Surrogate-model predictions

Within ML-predicted hybrid DFT (HSE06), the copper–nitrogen complex (Cu(i)–N(i)) in hexagonal gallium mononitride (remark: shallow levels aren't counted) is found to have a (+1/0) donor level below the conduction band of 1.4 eV.